# Neural-network predictions (not calculations)

ML-r2SCAN run on YZrPd6 (space group P4/mmm, #123) finished: elastic constant C66 = 87.6 GPa
ML-r²SCAN+rVV10 run on ZnGa2Te3Se (space group P1, #1) finished: CB1–CB2 separation = 0.44 eV
ML-r2SCAN run on Th3Au3Ca4 (space group I-43d, #220), V_Au[0] center, Au-rich conditions finished: unrelaxed E_form = 2.49 eV
ML-r2SCAN run on Tm3Lu3Re15Ru2Rh3 (space group P3m1) finished: optical reflectivity R at 550 nm = 59.9 %
ML-HSE06 run on Pb2CdS3 (space group Pm-3, #200) finished: predicted SOC-corrected band gap = 1.46 eV
ML-r2SCAN run on AgGa5Se8 (space group C2, #5) finished: arithmetic mean of the phonon frequencies = 153 cm-1
ML-r2SCAN run on AuPF6 (space group R-3, #148) finished: DOS effective mass m*_DOS (holes) = 27.6 mₑ
ML-r2SCAN run on P2ZrFe (space group Cmcm, #63) finished: root-mean-square Fermi velocity = 3.27 ×10⁵ m/s